## Ga₀.₀₆₂₅In₀.₉₃₇₅As/AlSb₀.₆₂₅As₀.₃₇₅ heterostructure grown on InP(001)
ML-HSE06 + spin-orbit coupling results
remark: this method failed a lab check
valence band offset ΔE_v (positive if lower in AlAs₀.₃₇₅Sb₀.₆₂₅): -0.01 eV

## In₀.₂₅Ga₀.₇₅As₀.₃₇₅P₀.₆₂₅/AlP₀.₉₃₇₅As₀.₀₆₂₅ heterostructure grown on InP(110)
ML-HSE06 + spin-orbit coupling results
remark: this method failed a lab check
valence band offset ΔE_v (positive if lower in AlAs₀.₀₆₂₅P₀.₉₃₇₅): 0.54 eV